Estimates from a network trained on simulations (not first-principles results):

At the ML-r²SCAN+rVV10 level, Bi2Fr3Cl9 in P-3m1 (remark: without LO-TO splitting) shows a highest phonon wavenumber at q = 0 (without LO–TO splitting) of 282 1/cm. According to ML-r²SCAN, BiZn2ScLa5As in I4/mcm (remark: without LO-TO splitting) has a highest phonon wavenumber at q = 0 (without LO–TO splitting) of 206 1/cm.